Neural-network predictions for possibly hypothetical materials (not simulated directly)

At the ML-HSE06 level, a (10-11) slab of NaLaTe$_{2}$ (R-3m, No. 166) (from the bulk band edges) shows an ionization potential (IP) of 5.26 eV.